Surrogate-model predictions for possibly hypothetical materials.

formula  theory  remark  Φ_m,eff [eV]
crystalline Ir3Zr on a ZrO2 substrate  ML-r²SCAN  a learned potential made the glass; this method failed a lab check  4.4
IrOs on amorphous ZrO2  ML-r²SCAN  a learned potential made the glass; this method failed a lab check  4.6
crystalline Nb3HfC4 on a HfSiO4 substrate, interfacial oxygen 2 nm⁻²  ML-r²SCAN  a learned potential made the glass; this method failed a lab check  5.4
NbNi on a ZrO2 substrate  ML-r²SCAN  a learned potential made the glass; this method failed a lab check  4.0